# Predictions of a model fitted to DFT for real and hypothetical materials (not simulated directly)

Compound, Functional, Mass per unit volume [g/cc]
amorphous As61Ti39 oxynitride with 17% N, an ML model of a learned potential, 4.1
"amorphous Ge–Si–Se–S (32 at.% Ge, 13 at.% Si, 8 at.% Se and 47 at.% S)", an ML model of a learned potential, 3.0
"amorphous Si–Se–S (23 at.% Si, 5 at.% Se and 72 at.% S)", an ML model of a learned potential, 1.8
amorphous Se–S (35 at.% Se and 65 at.% S), an ML model of a learned potential, 2.7
"amorphous Ge–Si–S (32 at.% Ge, 7 at.% Si and 61 at.% S)", an ML model of a learned potential, 2.8
amorphous As37Al13Se50, an ML model of a learned potential, 4.2
"amorphous Ge–Si–Se–S (23 at.% Ge, 7 at.% Si, 30 at.% Se and 40 at.% S)", an ML model of a learned potential, 2.8
amorphous Si0.64Sc0.27Y0.09Ox, an ML model of a learned potential, 2.8
amorphous Ge13Sb9Ga7Se71, an ML model of a learned potential, 4.4
amorphous Ta0.4Si0.3Al0.18Sr0.12Ox, an ML model of a learned potential, 4.8
amorphous SiSrOx (Si:Sr = 87:13), an ML model of a learned potential, 2.5
amorphous Si43Al30La20Mg7 oxynitride with 13% N, an ML model of a learned potential, 3.6
amorphous Si66La21Al13 oxide, an ML model of a learned potential, 3.2
"amorphous Ge–Sb–S (8 at.% Ge, 15 at.% Sb and 77 at.% S)", an ML model of a learned potential, 2.9
amorphous Si52Sr31Ti10Ta7 oxide, an ML model of a learned potential, 3.6
"amorphous As–Sb–Se (32 at.% As, 17 at.% Sb and 51 at.% Se)", an ML model of a learned potential, 4.6